Formula	Symmetry	Functional	Result
Sr5Mg3	C2	ML-r2SCAN	plasma energy 2.5 eV
Ba2Ca13	P4mm	ML-r2SCAN	plasma energy 2.3 eV
La4InBi	C2/c	ML-r2SCAN	plasma energy 1.9 eV
Pr3Sc12Ni3Bi7Pt6	R3m	ML-r2SCAN	plasma energy 1.5 eV
RhMg6Ga2	P-6	ML-r2SCAN	plasma energy 4.7 eV
Pd4Ag3Te	I4/mmm	ML-r2SCAN	plasma energy 4.5 eV
NiZnGe	P4/nmm	ML-r2SCAN	plasma energy 6.5 eV
LaIr6Si6	P6/mmm	ML-r2SCAN	plasma energy 4.1 eV
CaAl4Ti6	I-42m	ML-r2SCAN	plasma energy 1.5 eV
LaNiIn3	Pnma	ML-r2SCAN	plasma energy 3.2 eV
KFe2S4	Cmmm	ML-r2SCAN+rVV10, from the Fermi surface	mean plasma energy ħω_p 1.8 eV
Ag5Zn3	P4/mmm	ML-r2SCAN	plasma energy 8.5 eV
La6RuIn3	P21/c	ML-r2SCAN	plasma energy 1.6 eV
Ba2Sn3Zn2	Cmcm	ML-r2SCAN	plasma energy 2.4 eV
SrPdZn3	Cmcm	ML-r2SCAN	plasma energy 4.7 eV
Ni2Al3	Imm2	ML-r2SCAN	plasma energy 5.3 eV
BaLa2Cu2	C2/m	ML-r2SCAN	plasma energy 2.2 eV
Ba24CaCo4As7	P-3m1	ML-r2SCAN+rVV10	plasma energy 1.0 eV
Ta3Mn4Al2Tc27	Pm	ML-r2SCAN	plasma energy 2.5 eV
ZrWSe4	P2_1/m	ML-r2SCAN+rVV10	plasma energy 1.2 eV
Ba2SrGa	Cmcm	ML-r2SCAN	plasma energy 1.5 eV
YAgGa4	P2_1/m	ML-r2SCAN	plasma energy 4.4 eV
HoNiGa2	Cmmm	ML-r2SCAN	plasma energy 4.8 eV
Y3Rh2As	R-3c	ML-r2SCAN	plasma energy 2.7 eV
VCrIrPt	Pmmm	ML-r2SCAN	plasma energy 5.0 eV
Mg3Pd4In4	Immm	ML-r2SCAN	plasma energy 5.4 eV
CuCr3Se6	I4_1/amd	ML-r2SCAN+rVV10	plasma energy 2.1 eV
Sr4Mg6Co3Te3Au8	Pmm2	ML-r2SCAN	plasma energy 2.4 eV
Hf3In3Te2Se2	P-3m1	ML-r2SCAN	plasma energy 3.6 eV
Ag2RhSe2S	C2/m	ML-r2SCAN	plasma energy 2.0 eV
Ta7Mn2ZnMo	R-3m	ML-r2SCAN	plasma energy 2.9 eV
Rb6SrLaCuPd	P3	ML-r2SCAN+rVV10	plasma energy 1.7 eV